Estimates, from a fitted model

For each compound: ML-estimated modulus of compression [GPa]; ML-estimated shear modulus [GPa]; ML-estimated enthalpy of formation [eV/atom]; ML-estimated mean atomic volume [Å³]
Rb2SrAu2Br10 13.0 5.2 -1.13 34.4
ordered Ti3Ge0.5Si0.5Mn2 145 82 -0.48 14.50
KO6PSi2 42.4 26.4 -2.79 14.16
AsErSe2Te (R-3m) 39.8 22.2 -1.00 26.6
Nb3S4 102 54 -1.23 18.96
Fe1.23Mg0.77SiO4 145 67 -2.60 10.33
Ta0.04W0.96B 366 214 -0.39 10.29
AsGe2O6Rb 48.0 28.2 -1.84 15.44